| crystal | theory | remark | static relative permittivity εr |
|---|---|---|---|
| amorphous Cu56Ba44 oxide | ML-r2SCAN meta-GGA | a learned potential made the glass | 14 |
| amorphous Ta29Zr27Te26Ti18 oxide | ML-r2SCAN meta-GGA | a learned potential made the glass | 21 |
| amorphous Se42Mg40Y18 oxide | ML-r2SCAN meta-GGA | a learned potential made the glass | 11 |
| glassy La-Al-O-N (cation ratio La:Al = 93:7, N/(N+O) = 0.1) | ML-r2SCAN meta-GGA | a learned potential made the glass | 27 |
| amorphous P60Ti40 oxide | ML-r2SCAN meta-GGA | a learned potential made the glass | 11 |
| glassy Co–N (59 at.% Co and 41 at.% N, ρ = 2.362 g/cm³) | ML-r2SCAN meta-GGA | a learned potential made the glass | 16 |
| glassy HfZrAlOx (Hf:Zr:Al = 66:19:15) | ML-r2SCAN meta-GGA | a learned potential made the glass | 19 |
| glassy Ge–As–Te–S (13 at.% Ge, 11 at.% As, 32 at.% Te and 44 at.% S) | ML-r2SCAN meta-GGA | a learned potential made the glass | 13 |
| amorphous Fe55Hf27La18 oxide | ML-r2SCAN meta-GGA | a learned potential made the glass | 19 |
| glassy Ge–As–Te–Se (44 at.% Ge, 23 at.% As, 11 at.% Te and 22 at.% Se) | ML-r2SCAN meta-GGA | a learned potential made the glass | 22 |
| amorphous Cu73Si27 oxide | ML-r2SCAN meta-GGA | a learned potential made the glass | 10 |
| glassy Ge–Si–Se–S (18 at.% Ge, 28 at.% Si, 25 at.% Se and 29 at.% S) | ML-r2SCAN meta-GGA | a learned potential made the glass | 9 |
| amorphous Ti49La28Si12Ta11 oxide | ML-r2SCAN meta-GGA | a learned potential made the glass | 22 |
| amorphous Sn50Zn19Ir18In13 oxide | ML-r2SCAN meta-GGA | a learned potential made the glass | 15 |
| amorphous Ta34Al26Hf22Zr18 oxide | ML-r2SCAN meta-GGA | a learned potential made the glass | 17 |
| glassy Si-B-O-N (cation ratio Si:B = 84:16, N/(N+O) = 0.35) | ML-r2SCAN meta-GGA | a learned potential made the glass | 5.0 |
| glassy Si0.52N0.48:H (25 at.% H, ρ = 1.727 g/cm³) | ML-r2SCAN meta-GGA | a learned potential made the glass | 5.3 |
| glassy LaBGeOx (La:B:Ge = 59:34:7) | ML-r2SCAN meta-GGA | a learned potential made the glass | 17 |
| glassy Zn–Te–S (28 at.% Zn, 12 at.% Te and 60 at.% S) | ML-r2SCAN meta-GGA | a learned potential made the glass | 12 |
| amorphous Hf54S46 oxide | ML-r2SCAN meta-GGA | a learned potential made the glass | 10 |
| amorphous In54Cr37Mg9 oxide | ML-r2SCAN meta-GGA | a learned potential made the glass | 15 |
| amorphous As32Sn4Se64 | ML-r2SCAN meta-GGA | a learned potential made the glass | 11 |
| amorphous In47Ga27Zn26 oxide | ML-r2SCAN meta-GGA | a learned potential made the glass | 14 |
| amorphous Ge28Sb10S48Se14 | ML-r2SCAN meta-GGA | a learned potential made the glass | 10 |
| amorphous Si74Al26 oxynitride with 35% N | ML-r2SCAN meta-GGA | a learned potential made the glass | 6.5 |
| glassy lutetium boron oxide (B/(Lu+B) = 0.39) | ML-r2SCAN meta-GGA | a learned potential made the glass | 11 |
| glassy Sn-O-N (N/(N+O) = 0.56) | ML-r2SCAN meta-GGA | a learned potential made the glass | 22 |
| glassy Sn–Te–Se–S (44 at.% Sn, 20 at.% Te, 11 at.% Se and 25 at.% S) | ML-r2SCAN meta-GGA | a learned potential made the glass | 33 |
| glassy Fe–Si–H (9 at.% Fe, 63 at.% Si and 28 at.% H, ρ = 1.978 g/cm³) | ML-r2SCAN meta-GGA | a learned potential made the glass | 13 |
| glassy GeWGaOx (Ge:W:Ga = 85:11:4) | ML-r2SCAN meta-GGA | a learned potential made the glass | 6.1 |
| glassy Fe–Te–Se (15 at.% Fe, 35 at.% Te and 50 at.% Se) | ML-r2SCAN meta-GGA | a learned potential made the glass | 21 |
| glassy AlHfSrOx (Al:Hf:Sr = 35:36:29) | ML-r2SCAN meta-GGA | a learned potential made the glass | 13 |